Machine-learning estimates, not calculations

| crystal | functional | remark | work of separation [J/m2] |
|---|---|---|---|
| film of ScAl3N4 (010) [wurtzite (11-20)] on TlF (100) | ML-r2SCAN+rVV10 | - | 0.73 |
| film of TlCl (110) on AlP (110) | ML-r2SCAN+rVV10 | - | 0.92 |
| film of NaHoS2 (10-11) on Ca2Si (001) | ML-r2SCAN+rVV10 | - | 1.07 |
| film of WC (11-20) on NdBO3 (100) | ML-r2SCAN+rVV10 | this method failed a lab check: work of separation | 1.91 |